Neural-network predictions for known or invented materials (not simulated directly):

ML-r2SCAN meta-GGA run on Ca3Ge5Bi4Ir4 [P-6m2] finished: highest plasma frequency = 3.8 eV
ML-r2SCAN meta-GGA run on Al4Zn2In3 [C2/m] finished: highest plasma frequency = 8.8 eV
ML-r2SCAN meta-GGA run on Mg7AlIn4Ag4 [#191] finished: highest plasma frequency = 6.3 eV
ML-r2SCAN meta-GGA run on CaHgAg2Sb2 [#6] finished: highest plasma frequency = 1.3 eV
ML-r²SCAN+rVV10 run on La6SnTe5 [#12] finished: highest plasma frequency = 3.9 eV
ML-r2SCAN meta-GGA run on Y3Pt2Ti4 [C2/m] finished: highest plasma frequency = 2.3 eV
ML-r2SCAN meta-GGA run on Ti3FeAs2 [#26] finished: highest plasma frequency = 1.7 eV
ML-r2SCAN meta-GGA run on LuIrSi [#62] finished: highest plasma frequency = 2.9 eV